# Predictions of a model fitted to DFT for real and hypothetical materials (not simulated directly)

Within ML-r²SCAN+rVV10, FrCs3Ce4Mn4Se12 [P222, No. 16] is found to have a mh* (∥ c) of 28 m_0.
Mn5CuMo2S12 [P6_3mc, No. 186] was studied in ML-r2SCAN meta-GGA, where its elastic tensor component C13 equals 35 GPa.